Estimates, from a fitted model

# ML-estimated band gap [eV]; ML-estimated enthalpy of formation [eV/atom]
ordered LiSn0.5Ge0.5S2: 2.40, -0.88
SnLi2SrTe4: 1.13, -0.98
monoclinic H8TaSi2N2O3 (C2): 4.73, -1.05
NiZr2Sb2Te4Se4: 0.41, -0.69
Ag2KAsSe4: 1.80, -0.38
Bi2TiCaO6: 3.06, -2.32
cubic In2FeS3.1Se0.9 (Fd-3m): 1.35, -0.68
Sr2MgSO6: 6.14, -2.77
Na0.86Cu0.14In5S8: 2.01, -0.80
InZnAlTeSe3: 2.30, -0.79
Cm SrP2V2O11: 2.33, -2.63
Ag8Se6Si: 1.09, -0.23
GaInZnSe2O2: 2.37, -1.31
SiYTe3: 1.22, -0.89
Y2Si2N4O: 4.34, -2.03
La3AgSnS7: 2.41, -1.74
Sb1.92Lu0.08Se3: 1.07, -0.32
LuSiAsH2O7: 5.76, -2.36
YHCr2O8: 2.58, -2.14
CeNbS4: 1.39, -1.61
Rb2CeTe2S7: 1.82, -0.96
BaGdCu0.9Ag0.1Te3: 1.34, -1.42
tetragonal Cu0.892Ga5.503Te0.1Se7.505 (P-42m): 1.79, -0.71
Eu3Ag2Sn1.98In0.02Se8: 1.72, -1.13
V0.5Sb0.5Se2: 0.64, -0.45
Ga2Ca3P4: 1.64, -1.01
C2/c YIr0.2V0.8O4: 2.32, -3.00
Cd0.99Ag0.01Te: 1.49, -0.50
CuIn0.5Al0.5Se2: 1.65, -0.65
Fm-3m K0.75Tl0.25F: 5.99, -2.60
Sn2SbS1.92O0.08I3: 1.60, -0.41
Mg0.6Co0.4O: 3.36, -2.37